Estimated by a model fitted to DFT

estimated r2SCAN+rVV10 predicts that a bct In(101)/hexagonal LiPd(10-10) stack has a work of separation of 2.63 J/m^2.
estimated r2SCAN+rVV10 predicts that a tetragonal YB4(110)/cubic LaH2(111) stack has a work of separation of 3.15 J/m^2.
estimated r2SCAN+rVV10 gives a tetragonal SrS2(001)/tetragonal Cs2HgO2(001) stack a work of separation of 0.28 J/m^2.
estimated r2SCAN+rVV10 predicts that a cubic TiRu(100)/hexagonal Pd2Ge(10-10) stack has a work of separation of 4.24 J/m^2.
estimated r2SCAN+rVV10 gives a tetragonal TiAl(001)/cubic SrF2(111) stack (remark: this method failed a lab check: work of separation) a work of separation of 0.72 J/m^2.
estimated r2SCAN+rVV10 predicts that a B3 BeTe(110)/trigonal Si3N4(10-10) stack has a work of separation of 1.91 J/m^2.
estimated r2SCAN+rVV10 predicts that Cmcm BaPd(010) on R-3m NaHoS2(10-14) (remark: this method failed a lab check: work of separation) has a work of separation of 0.8 J/m^2.
estimated r2SCAN+rVV10 gives a cubic Fe(110)/cubic BaS(100) stack (remark: this method failed a lab check: work of separation) a work of separation of 0.95 J/m^2.
estimated r2SCAN+rVV10 predicts that a rhombohedral Sb2TeSe2(0001)/cubic HfO2(111) stack has a work of separation of 0.3 J/m^2.
estimated r2SCAN+rVV10 gives a cubic CdF2(111)/hexagonal MoS2(0001) stack a work of separation of 0.27 J/m^2.
estimated r2SCAN+rVV10 predicts that a bct In(101)/cubic BAs(111)B stack (remark: this method failed a lab check: work of separation) has a work of separation of 1.51 J/m^2.
estimated r2SCAN+rVV10 predicts that a monoclinic Pt3Si(11-1)/tetragonal AgLaOS(001) stack (remark: this method failed a lab check: work of separation) has a work of separation of 1.97 J/m^2.
estimated r2SCAN+rVV10 predicts that orthorhombic perovskite-structured LaGaO3(010) covered by K(110) (remark: this method failed a lab check: a work of adhesion's change between two substrates) has a work of separation of 1.69 J/m^2.
estimated r2SCAN+rVV10 predicts that a cubic BaNbO3(111)/ferroelectric orthorhombic HfO2(210) stack (remark: this method failed a lab check: work of separation) has a work of separation of 2.13 J/m^2.
estimated r2SCAN+rVV10 gives a spinel ZnRh2O4(110)/cubic TiPtSn(110) stack a work of separation of 3.97 J/m^2.
estimated r2SCAN+rVV10 predicts that Fm-3m TaN(100) on Cmcm ZrSi2(021) has a work of separation of 2.13 J/m^2.
estimated r2SCAN+rVV10 predicts that an α-Ga(111)/hexagonal Cd(0001) stack has a work of separation of 1.12 J/m^2.
estimated r2SCAN+rVV10 gives P4/nmm TaMoN(001) on Pnnm CaCl2(100) (remark: this method failed a lab check: work of separation) a work of separation of 0.43 J/m^2.
estimated r2SCAN+rVV10 predicts that a cubic C(100)/tetragonal Sr2ZnN2(001) stack has a work of separation of 1.36 J/m^2.
estimated r2SCAN+rVV10 gives a CrSi2-type TaGe2(10-10)/rhombohedral NiS(11-20) stack a work of separation of 2.16 J/m^2.
estimated r2SCAN+rVV10 predicts that ZrO2(210) (polar orthorhombic hafnia type) covered by Zn(0001) (remark: this method failed a lab check: a work of adhesion's change between two substrates) has a work of separation of 0.84 J/m^2.
estimated r2SCAN+rVV10 gives a NaCl-type TbN(100)/cubic Rb2O(110) stack a work of separation of 0.8 J/m^2.
estimated r2SCAN+rVV10 predicts that a MgCu2-type YNi2(111)/CsCl-type TiTc(110) stack has a work of separation of 3.37 J/m^2.
estimated r2SCAN+rVV10 predicts that R-3m Bi3Se4(0001) on P-3m1 Ni2In3(0001) has a work of separation of 0.6 J/m^2.